Q: What does ML-r²SCAN give for Zr<sub>6</sub>Ti<sub>4</sub>Zn<sub>5</sub>Si<sub>5</sub> (space group Imm2, #44)?
A: The estimated bandgap is 0.00 eV.